## NpCs4Se4 (space group #121)
ML-r2SCAN+rVV10 results
valence-band hole effective mass: 6 mₑ

## β-(InxGa1−x)2O3 (x = 0.125)/β-AlxIn1−xGaO3 (x = 0.5) heterostructure, coherently strained to (−201)-oriented β-Al0.75In0.5Ga0.75O3
an ML model of a dielectric-dependent hybrid + SOC results
remark: this method failed a lab check
valence-band offset (β-In0.25Ga1.75O3 minus β-Al0.5In0.5GaO3): -0.2 eV

## amorphous La62Y38 oxide
ML-r2SCAN meta-GGA results
remark: a learned potential made the glass
static relative permittivity: 23

## SixTi1−xO2 (x = 0.6)/1L MoSe2
ML-r2SCAN with hybrid band edges results
remark: a learned potential made the glass; this method failed a lab check
conduction-band offset ΔEc (Si0.6Ti0.4O2 relative to MoSe2): 0.9 eV

## Hf(0001)/ZrN(001) interface
ML-r2SCAN+rVV10 results
remark: this method failed a lab check
reversible work per unit area to separate the interface into two free surfaces: 3.0 J/m²

## amorphous AlBaON (25 at.% Al, 23.1 at.% Ba, 34.8 at.% O and 17.1 at.% N)
ML-r2SCAN+rVV10 results
remark: a learned potential made the glass
mass density: 4.6 g/cm³

## SnPt12Pb7O32 (space group #8)
ML-HSE06+D3 results
estimated band gap Eg: 1.8 eV

## CdBe3Te4 (space group I-42m), neutral Te vacancy, Te-rich
ML-r2SCAN+rVV10 results
formation energy: 3.0 eV

## ScB4PdRh11 (space group #36)
ML-r2SCAN meta-GGA results
ωp: 3.0 eV

## YCu2 on 4H-SiC(0001)
ML-r2SCAN with HSE06 band edges results
remark: this method failed a lab check
Schottky barrier to the conduction band: 1.3 eV

## (142)-oriented InHg2AgTe4 surface (space group #31)
ML-r2SCAN+rVV10 results
ionization potential: 5.2 eV

## amorphous silicon indium tin oxide (Si0.54In0.37Sn0.09O1.815)
ML-r2SCAN+rVV10 results
remark: a learned potential made the glass
per-atom formation energy: -2.4 eV atom⁻¹